README: all listed values are machine-learned estimates of what the stated method would give and should not be cited as calculations or measurements. Some random noise has been added.

The interfacial segregation energy for B on a host lattice site at the interface of silicon(110) with an overlayer of scandium monogermanide (remark: an idealized interface), according to estimated r2SCAN, is -1.5 eV.
In the case of the Ag interstitial at the interface that SiGe(110) forms with Zr5Ge3 (remark: an idealized interface), the dopant segregation energy (positive if the dopant prefers the semiconductor interior to every interface site) from estimated r2SCAN is -1.88 eV.
For the relaxed work of separation (impurity left on the energetically preferred surface) for an interface holding an amount of B equivalent to 0.28 ML between nickel monoaluminide (110) and nickel monosilicide (111) (remark: this method has passed no lab check, and failed one on pairs that react), the estimated r2SCAN+rVV10 value is about 2.9 J m-2.
Estimated pair binding energy (energy released on pairing) for neutral defects for tantalum on the silicon site neighboring beryllium on the silicon site in zinc-blende Si0.5Ge0.5 (ordered alloy) (estimated HSE06): 1.22 eV.
We consider an interstitial H atom sitting between the trimolybdenum phosphide film and the silicon(111) surface (remark: an idealized interface), for which the estimated r2SCAN solute segregation energy (energy with the dopant at its preferred interface site less that with it in the semiconductor) is -0.68 eV.
As for the tungsten(110)/iridium oxide (100) stack with 9.4 atoms of H per square nanometre between the layers (remark: not checked against measurements), the work of separation (relaxed separated slabs minus the joined interface, per unit area, with the impurity on its preferred side) with estimated r2SCAN comes out at 3.0 J m-2.
Property: solute segregation energy (energy with the dopant at its preferred interface site less that with it in the semiconductor); system: one Ta atom in an interstitial position at the plane of contact between erbium bismuthide and silicon(111) (remark: an idealized interface); estimated r2SCAN value: about -1.87 eV.
The segregation energy (final minus initial energy as the dopant leaves the semiconductor interior for the best interface site) that estimated r2SCAN assigns to the PdSn3 (relaxed from COD 1536193)/silicon(110) heterointerface hosting S substituting for Si (remark: an idealized interface) is about -2.51 eV.
Property: incremental interstitial binding energy; system: a vacancy with one Ge on neighbouring lattice sites in diamond cubic silicon (Fd-3m) after capturing one Ag atom in an interstitial position (remark: all defects neutral); estimated HSE06 value: about 4.27 eV.
The segregation energy per dopant atom obtained with estimated r2SCAN for an interface between Er5Si3 and silicon(111) containing interstitial Nb (remark: an idealized interface) is about -3.2 eV.
The estimated r2SCAN functional places the relaxed separation work (lower of the values for leaving the impurity on the film or on the substrate) for the titanium nitride (001)/dimolybdenum carbide (111) junction incorporating a sheet density of 4.8e14 B atoms per cm² (remark: not checked against measurements) at 1.87 J m-2.
In the case of the CuAu(101)/tetragonal zirconia-type hafnium oxide (101) interface after the addition of S impurities at 1.0e15 cm⁻² (remark: not checked against measurements), the relaxed work of adhesion from estimated r2SCAN is 0.17 J m-2.
With estimated r2SCAN, the relaxed adhesion energy (work per area to split the interface, minimized over which surface keeps the impurity) for lithium(110)/tantalum hemicarbide (0001) with 7.4 Cl atoms per square nanometre between film and substrate (remark: not checked against measurements) is about 0.6 J m-2.
The interface segregation energy (referenced to the dopant inside the semiconductor, negative if the best interface site attracts it) obtained with estimated r2SCAN for interstitial Cu at the interface that germanium(110) forms with beryllium (remark: an idealized interface) is -1.3 eV.
Note that the estimated r2SCAN relaxed work of adhesion for a film of silver(111) on ditungsten carbide (111) with 0.92 ML of Cl at the interface (remark: not checked against measurements) is about 0.86 J m-2.
